However they are worded, all statements below give machine-learned estimates of the named method's results, not calculations or measurements. Some random noise has been added.

The entry for substitutional Fe on the Si site and an interstitial Au atom on neighbouring sites in ZrSiO4 records the estimated HSE06 neutral binding energy (referenced to the two isolated neutral defects, positive if pairing is favoured) as 1.4 eV.
We consider an extra C atom between lattice sites and P occupying one Ti site on neighbouring sites in TiO2 (P42/mnm) (remark: all defects neutral), for which the estimated HSE06 defect-pair binding energy is 3.2 eV.
For P substituting for Se adjacent to the Pd-on-Mo substitution in monolayer MoSe2 (remark: all defects neutral), estimated HSE06 gives the binding energy as about 1.0 eV.
Q: What is the estimated HSE06 binding energy (energy released when two neutral defects form a neutral pair) for Br on the Sb sublattice directly beside O on the Sb sublattice in zinc-blende GaSb? A: 1.5 eV.
The short answer is that the estimated HSE06 pair binding energy (energy of the isolated neutral defects minus that of the neutral pair) for the Cr interstitial and one Ni atom in place of a host Si atom on neighbouring sites in SiC (P63mc) is 4.1 eV.
The table lists the estimated HSE06 pair binding strength (energy by which the neutral pair lies below its separate neutral constituents) for substitutional Cl on the N site in the first coordination shell of the Ga monovacancy in GaN as 5.90 eV.
For interstitial Ru captured by the V_W defect in bulk 2H-WS2, the pair dissociation energy (energy needed to split the neutral pair into isolated neutral defects) expected from estimated HSE06 is about 4.4 eV.
If you need the pair stabilization energy (energy saved by combining two neutral defects into a neutral complex) for C substituting for As adjacent to a single Sc atom replacing Ga in InGaAs2, estimated HSE06 gives about 0.68 eV.
With estimated HSE06, the binding energy (cost of moving the two defects far apart, all species neutral) for the Ru interstitial next to an extra F atom between lattice sites in cubic BN is 4.9 eV.
The table lists the estimated HSE06 defect-pair binding energy (all species neutral, positive for attraction) for a single P atom replacing Mo and the Be-on-Te substitution on neighbouring sites in monolayer MoTe2 as about 1.5 eV.
Our estimated HSE06 estimate of the neutral-pair binding energy (positive when the pair is more stable than its separate neutral parts) for one N atom in an interstitial position paired with Cu on the In sublattice at nearest-neighbour distance in bixbyite In2O3 is 2.1 eV.
When Si at a site normally held by As in the first coordination shell of substitutional Se on the As site in zinc-blende BAs is treated with estimated HSE06, the binding energy (separated minus paired, all defects neutral) is 1.8 eV.
For reference, the estimated HSE06 neutral binding energy (referenced to the two isolated neutral defects, positive if pairing is favoured) for HfO2 (P21/c) with the Fe_Hf substitutional defect sitting right next to substitutional W on the Hf site is 2.0 eV.
The defect-pair binding energy (all species neutral, positive for attraction) that estimated HSE06 assigns to substitutional Ni on the Ti site paired with a single As atom replacing O at nearest-neighbour distance in tetragonal SrTiO3 is 2.2 eV.
Entry for the vanadium-on-Zn substitution as a nearest neighbour of N on the Te sublattice in ZnTe (F-43m) (remark: all defects neutral): estimated HSE06 pair binding energy = about 2.96 eV.
For a system consisting of the 1NN complex of vanadium on the W sublattice with N occupying one S site in monolayer WS2, the estimated HSE06 neutral-state binding energy is about 1.1 eV.
Note that the estimated HSE06 neutral-pair binding energy for Pt occupying one Ge site immediately neighbouring interstitial vanadium in GeO2 (P42/mnm) is 2.8 eV.
